Surrogate-model predictions

When a LaPb$_3$ (110) [Pm-3m]/CoPt (001) [P4/mmm] junction is calculated with ML-estimated r²SCAN+rVV10, the interfacial work of separation is 2.64 J m⁻².
When a TaP (103) [I4$_1$md]/HfO$_2$ (10-1) [P2$_1$/c] junction is calculated with ML-estimated r²SCAN+rVV10 (remark: this method failed a lab check: work of separation), the interfacial work of separation is 1.07 J m⁻².
When a Cs$_2$ZrCl$_6$ (100) [Fm-3m]/Ca$_2$Ge (001) [Pnma] junction is calculated with ML-estimated r²SCAN+rVV10, the interfacial work of separation is 0.45 J m⁻².
When a NbPd$_3$ (001) [I4/mmm]/PdF$_4$ (100) [Fdd2] junction is calculated with ML-estimated r²SCAN+rVV10 (remark: this method failed a lab check: work of separation), the interfacial work of separation is 4.66 J m⁻².
When Fm-3m Ag(100) on Fd-3m ZnGa2O4(110) is calculated with ML-estimated r²SCAN+rVV10 (remark: this method failed a lab check: work of separation), the interfacial work of separation is 1.03 J m⁻².
When a ScSb (100) [Fm-3m]/ZrMo$_2$ (100) [Fd-3m] junction is calculated with ML-estimated r²SCAN+rVV10, the interfacial work of separation is 2.34 J m⁻².
When I-42d CaGeN2(110) on P2/c LuTaO4(010) is calculated with ML-estimated r²SCAN+rVV10, the interfacial work of separation is 1.31 J m⁻².
We ran ML-estimated r²SCAN+rVV10 on a V$_3$B$_2$ (100) [P4/mbm]/Nb (100) [Im-3m] junction and found that its interfacial work of separation is 5.02 J m⁻².
When a W (111) [Pm-3n]/Bi$_2$Ru$_2$O$_7$ (111) [Fd-3m] junction is calculated with ML-estimated r²SCAN+rVV10, the interfacial work of separation is 4.34 J m⁻².
We ran ML-estimated r²SCAN+rVV10 on an In (101) [I4/mmm]/TiSi$_2$ (001) [Cmcm] junction and found that its interfacial work of separation is 1.39 J m⁻².
When Zr(0001) on Ti-ended CaTiO3(010) (orthorhombic perovskite structure) is calculated with ML-estimated r²SCAN+rVV10 (remark: this method failed a lab check: a work of adhesion's change between two substrates), the interfacial work of separation is 2.85 J m⁻².
When a Ta (110) [Im-3m]/Hf$_2$S (10-10) [P6$_3$/mmc] junction is calculated with ML-estimated r²SCAN+rVV10, the interfacial work of separation is 3.22 J m⁻².
We ran ML-estimated r²SCAN+rVV10 on a NbSe$_3$ (001) [P2$_1$/m]/PbTiO$_3$ (110) [Pm-3m] junction (remark: this method failed a lab check: work of separation) and found that its interfacial work of separation is 0.61 J m⁻².
We ran ML-estimated r²SCAN+rVV10 on Pmn21 Cu2MgSiS4(010) on P3121 GeO2(10-10) and found that its interfacial work of separation is 0.95 J m⁻².
We ran ML-estimated r²SCAN+rVV10 on a CoGe (110) [C2/m]/NiGe (001) [Pnma] junction and found that its interfacial work of separation is 2.91 J m⁻².
We ran ML-estimated r²SCAN+rVV10 on a Ni$_2$In$_3$ (0001) [P-3m1]/HgIn (01-12) [R-3m] junction and found that its interfacial work of separation is 1.58 J m⁻².
When an Y$_2$Si$_2$O$_7$ (010) [C2/m]/AgI (110) [F-43m] junction is calculated with ML-estimated r²SCAN+rVV10, the interfacial work of separation is 0.77 J m⁻².
We ran ML-estimated r²SCAN+rVV10 on a Ta$_2$C (10-10) [P-3m1]/BaS$_3$ (100) [P-42$_1$m] junction (remark: this method failed a lab check: work of separation) and found that its interfacial work of separation is 4.53 J m⁻².
We ran ML-estimated r²SCAN+rVV10 on P4/nmm BaHCl(001) on Cmcm CaSO4(010) and found that its interfacial work of separation is 0.24 J m⁻².
We ran ML-estimated r²SCAN+rVV10 on a Ti$_3$AlN (110) [Pm-3m]/V$_3$B$_2$ (201) [P4/mbm] junction and found that its interfacial work of separation is 4.84 J m⁻².
When a Ta$_3$AlC$_2$ (0001) [P6$_3$/mmc]/Ga$_2$AsP (001) [P-4m2] [zincblende (100)] junction is calculated with ML-estimated r²SCAN+rVV10 (remark: this method failed a lab check: work of separation), the interfacial work of separation is 2.87 J m⁻².
When Im-3m Nb(110) on Fm-3m TbAs(100) is calculated with ML-estimated r²SCAN+rVV10, the interfacial work of separation is 2.45 J m⁻².
When Pmmn CuTe(001) on I41/amd YSi2(101) is calculated with ML-estimated r²SCAN+rVV10, the interfacial work of separation is 0.89 J m⁻².
We ran ML-estimated r²SCAN+rVV10 on P6/mmm AlB2(10-12) on C2 Ni5Ge3(100) and found that its interfacial work of separation is 3.37 J m⁻².
We ran ML-estimated r²SCAN+rVV10 on a CaTiO$_3$ (010) [Pnma]/Y$_3$TaO$_7$ (010) [C222$_1$] junction and found that its interfacial work of separation is 1.37 J m⁻².
We ran ML-estimated r²SCAN+rVV10 on a Ba$_3$MgNb$_2$O$_9$ (10-12) [P-3m1]/CdS (110) [F-43m] junction and found that its interfacial work of separation is 0.81 J m⁻².
When the Y (0001)–ZrSi (111) interface is calculated with ML-estimated r²SCAN+rVV10 (remark: this method has passed no lab check, and failed one on pairs that react), the interfacial work of separation is 2.58 J m⁻².
When a SiTe$_2$ (10-10) [P-3m1]/NaBr (110) [Fm-3m] junction is calculated with ML-estimated r²SCAN+rVV10 (remark: this method failed a lab check: work of separation), the interfacial work of separation is 0.14 J m⁻².
When Al(001) on HfGeO4(112) (scheelite structure) is calculated with ML-estimated r²SCAN+rVV10 (remark: this method failed a lab check: a work of adhesion's change between two substrates), the interfacial work of separation is 1.95 J m⁻².
When a Zr (0001) [P6$_3$/mmc]/Ge (100) [Fd-3m] junction is calculated with ML-estimated r²SCAN+rVV10 (remark: this method failed a lab check: work of separation), the interfacial work of separation is 3.05 J m⁻².
We ran ML-estimated r²SCAN+rVV10 on Fm-3m NbN(100) on R-3m RbLaS2(10-14) (remark: this method failed a lab check: work of separation) and found that its interfacial work of separation is 0.83 J m⁻².
We ran ML-estimated r²SCAN+rVV10 on Ia-3 AgSbF6(110) on Pnnm CaBr2(110) and found that its interfacial work of separation is 0.47 J m⁻².